Calculated results with some random noise added

compound & space group & case & method & E$_{bind}$ (energy released on pairing) for v$_\text{O}^{0}$ + H$_\text{i}^{-1}$ ⇌ (v$_\text{O}$-H$_\text{i}$)$^{-1}$ [eV] \\
\hline
monoclinic HfO2 & P21/c & vacancy of O next to interstitial H & approximate HSE06 hybrid DFT & 0.73 \\